Estimated by a model fitted to DFT

Compound & Space group & System & Method & Result \\
\hline
m-HfO$_2$ & - & Y$_{\mathrm{Hf}}$–Re$_{\mathrm{Hf}}$ & ML-predicted HSE06 hybrid DFT & E$_b$ (Re$_{\mathrm{Hf}}^{+2}$ + Y$_{\mathrm{Hf}}^{-1}$ → (Re$_{\mathrm{Hf}}$-Y$_{\mathrm{Hf}}$)$^{+1}$, isolated defects minus complex) 0.56 eV \\
rhombohedral perovskite AlLaO$_3$ & - & Sc$_{\mathrm{La}}$–In$_{\mathrm{La}}$ & ML-HSE06 hybrid DFT & E$_b$ (In$_{\mathrm{La}}^{0}$ + Sc$_{\mathrm{La}}^{+1}$ → (In$_{\mathrm{La}}$-Sc$_{\mathrm{La}}$)$^{+1}$, isolated defects minus complex) 0.12 eV \\
4H-CSi & P6$_3$mc, hexagonal & Fe$_{\mathrm{i}}$–Cu$_{\mathrm{i}}$ & surrogate HSE06 hybrid DFT & E$_b$ (Fermi energy at the valence band edge, isolated defects minus complex) -0.45 eV \\
monoclinic Ga$_2$O$_3$ & - & Fe$_{\mathrm{i}}$–Mn$_{\mathrm{Ga}}$ & ML-HSE06 hybrid DFT & E$_b$ (Mn$_{\mathrm{Ga}}^{0}$ + Fe$_{\mathrm{i}}^{+1}$ → (Mn$_{\mathrm{Ga}}$-Fe$_{\mathrm{i}}$)$^{+1}$, isolated defects minus complex) 0.52 eV \\
sphalerite (SZn) & - & Si$_{\mathrm{Zn}}$–Na$_{\mathrm{Zn}}$ & estimated HSE06 hybrid DFT & E$_b$ (Na$_{\mathrm{Zn}}^{-1}$ + Si$_{\mathrm{Zn}}^{+2}$ → (Na$_{\mathrm{Zn}}$-Si$_{\mathrm{Zn}}$)$^{+1}$, isolated defects minus complex) 1.04 eV \\
monoclinic O$_2$Zr & P2$_1$/c, monoclinic & Ti$_{\mathrm{Zr}}$–P$_{\mathrm{Zr}}$ & ML-predicted HSE06 hybrid DFT & E$_b$ (neutral pair from neutral constituents, isolated defects minus complex) 1.13 eV \\
wurtzite AlN & P63mc & Fe on Al's site next to a vacancy of N & estimated HSE06 hybrid DFT & E$_b$ (Fe$_{\mathrm{Al}}^{-1}$ + Va$_{\mathrm{N}}^{0}$ → (Fe$_{\mathrm{Al}}$-Va$_{\mathrm{N}}$)$^{-1}$, isolated defects minus complex) 1.79 eV \\
CuAu-I ordered InGaAs2 & P-4m2 & Hf on In's site next to N on As's site, an ordered alloy & ML-estimated HSE06 hybrid DFT & E$_b$ (Hf$_{\mathrm{In}}^{+1}$ + N$_{\mathrm{As}}^{0}$ + 2 e⁻ → (Hf$_{\mathrm{In}}$-N$_{\mathrm{As}}$)$^{-1}$, isolated defects minus complex) 0.09 eV \\